Wherever a method is named below, the value is a machine-learned estimate of what it would give, not a calculation or measurement. Some random noise has been added.

Within ML-estimated HSE06, the neutral binding energy (referenced to the two isolated neutral defects, positive if pairing is favoured) for the first-neighbour pair formed by a single Ni interstitial and Ag substituting for Ce in fluorite CeO2 comes to about 4.8 eV.
The ML-estimated r2SCAN prediction for the relaxed adhesion energy (work per area to split the interface, minimized over which surface keeps the impurity) of an interface holding 14.2 atoms of N per square nanometre between Mo(110) and Co2Si-type Ni2Si(100) (remark: not checked against measurements) is about 1.3 J/m2.
The ML-estimated HSE06 value of the interstitial-to-cluster binding energy for the defect in silicon made by adding one Pt atom in an interstitial position to a monovacancy with four C substituted in its first shell (remark: all defects neutral) is 1.5 eV.
For one Ni atom in place of a host C atom and Pt on the C sublattice on neighbouring sites in diamond, the pair binding energy (neutral charge states, negative if unbound) expected from ML-estimated HSE06 is 2.6 eV.
For reference, the ML-estimated r2SCAN relaxed separation energy per unit area for the interface between K(110) and GaN(10-10) (wurtzite structure) containing C impurities at 3.9e14 cm⁻² (remark: not checked against measurements) is 0.9 J/m2.
The value we adopt for the ML-estimated HSE06 pair binding energy (neutral charge states, negative if unbound) of the nearest-neighbour pair of the As-on-O substitution and As on the O sublattice in α-Al2O3 is 2.1 eV.
Evaluating the pairwise binding energy for the 1NN complex of interstitial Sc with a single O vacancy in Sc2O3 (remark: all defects neutral) with ML-estimated HSE06 gives about 0.40 eV.
The work of separation after relaxation that ML-estimated r2SCAN assigns to ζ-Fe2N-type V2C(111) covered first with S at an areal density of 2.2 nm^-2 and then with NiAl(110) (remark: not checked against measurements) is 1.54 J/m².
The ML-estimated HSE06 functional places the defect binding energy (pair and separate parts all uncharged, positive means bound) for the C-on-O substitution adjacent to Hf substituting for Zr in zircon, ZrSiO4 at -0.4 eV.
Method: ML-estimated HSE06; property: pair binding energy (neutral charge states, negative if unbound); structure: the Co interstitial immediately neighbouring an extra N atom between lattice sites in Ge; value: about 1.91 eV.
For N occupying one O site and a single C atom replacing O side by side in θ-Al2O3, we find the ML-estimated HSE06 pair binding energy (neutral charge states, negative if unbound) to be 1.0 eV.
If you need the neutral complex binding energy for interstitial Ti in the first coordination shell of the Pt interstitial in Si (Fd-3m), ML-estimated HSE06 gives about 0.8 eV.
For the Sn2BiV cluster in germanium, ML-estimated HSE06 gives the full dissociation energy (cost of separating the cluster into a vacancy and individual dopants, all neutral) as about 2.9 eV.
